O₆PrTl₃ (P1̄, No. 2), interstitial Tl (Tlᵢ), in the growth limit that most favours this defect / ML-r2SCAN with HSE06 band edges (remark: further charges may be stable) / formation energy with the Fermi level at midgap: 0.3 eV
BiO₃Y (R3c, No. 161), O-site N (NO), in the growth limit that most favours this defect / ML-r2SCAN with HSE06 band edges (remark: further charges may be stable) / formation energy with the Fermi level at midgap: 3.0 eV
Ag₂CdGeSe₄ (I4̄2m, No. 121), Ge-site Al (AlGe), in the growth limit that most favours this defect / ML-r2SCAN+rVV10 with HSE06 band edges (remark: further charges may be stable) / formation energy with the Fermi level at midgap: 0.4 eV
Ba2ZnF6 (I4/mmm), O on F's site, in the growth that favours it most / ML-r2SCAN with HSE06 band edges (remark: further charges may be stable) / formation energy with the Fermi level at midgap: 0.7 eV